Machine-learning estimates, not calculations

Crystal & Method & Remark & Work of separation W_sep [J/m^2] \\
\hline
AgScO2(01-12)/lithium arsenide (10-10) interface & ML-r²SCAN+rVV10 & - & 0.71 \\
AuSn(0001)/potassium cuprate(III) (010) interface & ML-r²SCAN+rVV10 & this method failed a lab check: work of separation & 0.35 \\
TmAu(110)/trigonal silica(10-11) interface & ML-r²SCAN+rVV10 & this method failed a lab check: work of separation & 3.05 \\
Hf5Te4(110)/SnSb2Te4(0001) interface & ML-r²SCAN+rVV10 & this method failed a lab check: work of separation & 0.61 \\
Pm-3m TiRu(110) on Pm-3n Nb3Sn(110) & ML-r²SCAN+rVV10 & - & 4.79 \\
molybdenum dioxide (−101)–cadmium(0001) interface & ML-r²SCAN+rVV10 & this method has passed no lab check, and failed one on pairs that react & 0.63 \\
chromium antimonide (10-10)/Nb3Se4(10-10) interface & ML-r²SCAN+rVV10 & - & 1.03 \\
molybdenum monoboride (001)/cobalt monoboride (001) interface & ML-r²SCAN+rVV10 & - & 4.78 \\
cesium hexafluorogermanate (110)/cubic lanthanum aluminate (110) interface & ML-r²SCAN+rVV10 & - & 0.64 \\
tantalum(110)/Ga3PO7(11-20) interface & ML-r²SCAN+rVV10 & this method failed a lab check: work of separation & 3.28 \\
Ni(111) on RuSi(110) (caesium chloride structure) & ML-r²SCAN+rVV10 & this method has passed no lab check, and failed one on pairs that react & 3.99 \\
Zr5Si3(10-10)/antimony trisulfide (100) interface & ML-r²SCAN+rVV10 & this method failed a lab check: work of separation & 2.89 \\
Y2BiO2(001)/sodium bifluoride (01-12) interface & ML-r²SCAN+rVV10 & this method failed a lab check: work of separation & 1.23 \\
rhombohedral copper aluminum oxide (01-12)/cubic strontium zirconate (110) interface & ML-r²SCAN+rVV10 & - & 1.55 \\
barium disilicate (100)/cadmium diarsenide (100) interface & ML-r²SCAN+rVV10 & - & 0.88 \\
BaNbO3(100)/tin dioxide (110) interface & ML-r²SCAN+rVV10 & this method failed a lab check: work of separation & 1.85 \\
Pm-3m FeNi3(111) on P213 CoSi(110) & ML-r²SCAN+rVV10 & - & 3.76 \\
Ti8C5(0001)/V2GaC(0001) interface & ML-r²SCAN+rVV10 & - & 6.31 \\
niobium diboride (11-20)/copper(110) interface & ML-r²SCAN+rVV10 & - & 3.44 \\
titanium nitride (100)/ZrCoBi(100) interface & ML-r²SCAN+rVV10 & this method failed a lab check: work of separation & 2.03 \\
nickel germanide (101)/samarium(0001) interface & ML-r²SCAN+rVV10 & - & 3.09 \\
lithium oxide (111)–niobium(110) interface & ML-r²SCAN+rVV10 & this method failed a lab check: a work of adhesion's change between two substrates & 0.66 \\
hexagonal molybdenum ditelluride (0001)/K2PtS2(011) interface & ML-r²SCAN+rVV10 & - & 0.3 \\
Fm-3m CsF(100) on Pm-3m BaSnO3(110) & ML-r²SCAN+rVV10 & - & 0.45 \\